# Predictions of a model fitted to DFT for real and hypothetical materials (not first-principles results)

compound, space group, system, method, remark, result
monoclinic Cu2H8N2O7Fe2Zn2, P2_1, -, ML-r2SCAN+U+rVV10, -, total magnetic moment per atom 0.00 Bohr magnetons per atom
cubic intermetallic ZrCu2Y20, Fd-3m, -, ML-r2SCAN meta-GGA, -, C44 27 GPa
hexagonal thallium oxide (Tl2O), P6_3/mmc, -, ML-r2SCAN meta-GGA, -, wavenumber of the most intense infrared band 157 cm^-1
Se2S, P21, "I on S's site, in the growth that favours it most", ML-r2SCAN+rVV10 with HSE06 band edges, further charges may be stable, formation energy at the VBM for charge state +1 0.9 eV
tetragonal aluminum tantalum oxide (AlTaO4), I4_1md, -, ML-r2SCAN meta-GGA, -, infrared intensity sum 7686 km/mol
trigonal calcium vanadium tungsten oxide (CaVWO6), P-31c, -, ML-r2SCAN meta-GGA, -, width of the largest phonon bandgap 37 cm^-1
monoclinic Li5SiP3, P2_1/c, -, ML-r2SCAN meta-GGA, -, crystallographic density Dx 1.8 g cm⁻³
trigonal barium calcium silver phosphide (BaCaAg2P2), P-3m1, -, ML-HSE06 hybrid DFT, -, n 3.3
tetragonal Ta2Ni(110)/cubic MgO(100) stack, -, -, ML-r2SCAN+rVV10, -, minimum interfacial distance 2.2 Å
orthorhombic AgSnSbS4, Imma, -, ML-r2SCAN meta-GGA, -, hydrostatic bulk modulus 61 GPa
tetragonal intermetallic ZrIrPt2, P4/mmm, -, ML-r2SCAN meta-GGA, -, product of resistivity and mean free path 11 ×10⁻¹⁶ Ω m²
monoclinic C8H20I4N2Ti, P2_1/c, -, ML-r2SCAN + spin-orbit coupling, -, k-linear conduction-band spin-splitting coefficient 0.000 eV Å